Estimates for ideal, clean interfaces

Formula & Method & Work of separation [J/m²] \\
\hline
cubic RbMnF3(100)/trigonal TiS2(0001) & ML-estimated r2SCAN+rVV10 & 0.37 \\